Approximate values from a learned model for materials that may not exist (not calculations):

Calculations on RbAlTi3O8 in Cm with ML-r2SCAN shifted to the HSE06 gap yield a refractive index at 589 nm of 2.13.